Machine-learning estimates for real and hypothetical materials (not first-principles results)

Ag(001)/WB(112) stack | ML-r2SCAN+rVV10 (remark: this method failed a lab check) | work of separation W_sep: 2.35 J/m²
Hf(0001)/anatase-structured TiO2(101) stack | ML-r2SCAN+rVV10 (remark: this method failed a lab check) | work of separation W_sep: 2.61 J/m²
K(110)/CaO(001) stack | ML-r2SCAN+rVV10 (remark: this method failed a lab check) | work of separation W_sep: 0.19 J/m²
CuAu(101)/SrVO3(110) stack | ML-r2SCAN+rVV10 (remark: this method failed a lab check) | work of separation W_sep: 0.89 J/m²
Sc(0001)/Ta2O5(100) stack | ML-r2SCAN+rVV10 (remark: this method failed a lab check) | work of separation W_sep: 3.34 J/m²
Sn(100)/corundum-structured In2O3(11−20) stack | ML-r2SCAN+rVV10 (remark: this method failed a lab check) | work of separation W_sep: 0.96 J/m²
Ga(010)/NiSi(011) stack | ML-r2SCAN+rVV10 (remark: this method failed a lab check) | work of separation W_sep: 2.25 J/m²
RuAl(110)/LaPO4(001) stack | ML-r2SCAN+rVV10 (remark: this method failed a lab check) | work of separation W_sep: 0.90 J/m²